Ce (001) coating on SrMoO4 (112) by ML-r2SCAN+rVV10 with HSE06 band edges → barrier height ΦBn 0.55 eV
Ir (111) coating on KCl (110) by ML-r2SCAN+rVV10 with HSE06 band edges → barrier height ΦBn 3.27 eV